Surrogate-model predictions

{"compound": "Os(101̄1)/Ti₃Ge(101) stack", "method": "surrogate r²SCAN+rVV10", "work of separation [J/m^2]": 5.61}
{"compound": "ZrSi₂(010)/ThOTe(001) stack", "method": "surrogate r²SCAN+rVV10", "remark": "this method failed a lab check: work of separation", "work of separation [J/m^2]": 1.18}
{"compound": "Fm-3m Li2Se(110) on Pna21 LiB3O5(100)", "method": "surrogate r²SCAN+rVV10", "work of separation [J/m^2]": 0.73}
{"compound": "Pr₂O₂Se(0001)/BaTe(100) stack", "method": "surrogate r²SCAN+rVV10", "work of separation [J/m^2]": 0.54}
{"compound": "P63/mmc TiSe(10-10) on Fm-3m ThN(100)", "method": "surrogate r²SCAN+rVV10", "work of separation [J/m^2]": 1.19}
{"compound": "cubic TaN(100)/IrAs₃(100) stack", "method": "surrogate r²SCAN+rVV10", "remark": "this method failed a lab check: work of separation", "work of separation [J/m^2]": 1.73}
{"compound": "Pm-3m BaMoO3(110) on Pnnm Pd2B(010)", "method": "surrogate r²SCAN+rVV10", "work of separation [J/m^2]": 1.24}
{"compound": "Ag₂BaS₂(0001)/Sb₂S₃(100) stack", "method": "surrogate r²SCAN+rVV10", "work of separation [J/m^2]": 0.39}
{"compound": "NdHg(100)/Cu₆Sn₅(001) stack", "method": "surrogate r²SCAN+rVV10", "work of separation [J/m^2]": 2.45}
{"compound": "TiSi₂(010) (Cmcm)/HfSi(210) stack", "method": "surrogate r²SCAN+rVV10", "work of separation [J/m^2]": 3.13}
{"compound": "CoAl(110) on N-ended MoN(11−20) (δ-MoN structure)", "method": "surrogate r²SCAN+rVV10", "remark": "this method has passed no lab check, and failed one on pairs that react", "work of separation [J/m^2]": 2.21}
{"compound": "interface between Ni(001) and KTaO₃(110)", "method": "surrogate r²SCAN+rVV10", "remark": "this method failed a lab check: a work of adhesion's change between two substrates", "work of separation [J/m^2]": 1.31}
{"compound": "NdHg(100)/ZrIr₃(100) stack", "method": "surrogate r²SCAN+rVV10", "work of separation [J/m^2]": 4.42}
{"compound": "Ti₃O(101̄1)/t-HfO₂(001) stack", "method": "surrogate r²SCAN+rVV10", "remark": "this method failed a lab check: work of separation", "work of separation [J/m^2]": 2.5}
{"compound": "interface between Cu(111) and tetragonal zirconia-structured ZrO₂(001)", "method": "surrogate r²SCAN+rVV10", "remark": "this method failed a lab check: a work of adhesion's change between two substrates", "work of separation [J/m^2]": 0.86}
{"compound": "Pt₂Si₃(0001)/NiGe(011) stack", "method": "surrogate r²SCAN+rVV10", "work of separation [J/m^2]": 2.12}
{"compound": "HfSi(210)/Nb₅Si₃(100) stack", "method": "surrogate r²SCAN+rVV10", "work of separation [J/m^2]": 3.68}
{"compound": "Fm-3m ThN(100) on P63/mmc Mg(10-10)", "method": "surrogate r²SCAN+rVV10", "work of separation [J/m^2]": 1.32}
{"compound": "Hf₃AlN(010)/WSi₂(101) stack", "method": "surrogate r²SCAN+rVV10", "work of separation [J/m^2]": 4.99}
{"compound": "P63/mmc WS2(0001) on P63mc CdS(0001)A", "method": "surrogate r²SCAN+rVV10", "work of separation [J/m^2]": 0.27}
{"compound": "HfMo₂(111)/Si(111) stack", "method": "surrogate r²SCAN+rVV10", "remark": "this method failed a lab check: work of separation", "work of separation [J/m^2]": 3.94}
{"compound": "YN(100)/AlN(101̄0) stack", "method": "surrogate r²SCAN+rVV10", "work of separation [J/m^2]": 1.71}
{"compound": "cubic TaN(100)/Zr₂Ni(101) stack", "method": "surrogate r²SCAN+rVV10", "work of separation [J/m^2]": 3.4}
{"compound": "P213 CoSi(111) on P-3m1 CaZn2P2(0001)", "method": "surrogate r²SCAN+rVV10", "remark": "this method failed a lab check: work of separation", "work of separation [J/m^2]": 2.16}